Estimated by a model fitted to DFT

Calculations on the hexagonal K₃Bi(0001)/orthorhombic HfGeTe₄(010) interface with surrogate r²SCAN+rVV10 yield a work of separation of 0.5 J/m².